Crystal & Theory & Remark & Modulus of elasticity in tension [GPa] \\
\hline
amorphous Fe71B21Al8 & ML-r²SCAN & a learned potential made the glass; the modulus is about 15% above a fully relaxed glass's & 173 \\
amorphous Si51Te49 oxide & ML-r2SCAN+rVV10 & a learned potential made the glass & 53 \\